Estimates, from a fitted model

For each compound: ML-estimated bandgap [electron volts]; ML-estimated shear modulus G [GPa]; ML-estimated formation enthalpy [eV/atom]
IrCoCe2O6 is 0.60, 46.4, -2.50
Mn2NdO2 is 1.35, 59, -2.24
Ga0.97Al0.03As is 1.46, 45.9, -0.42
Co(NCO)2 is 3.86, 20.4, -0.49
Na2CdSnTe4 is 1.11, 8.8, -0.62
Ta4Tb3Cs3Se6O28 is 4.20, 30.1, -2.32
Lu2Mg2O5 is 5.91, 86, -3.51
Fe2Ge0.4Sn0.6Te4 is 0.21, 16.8, -0.21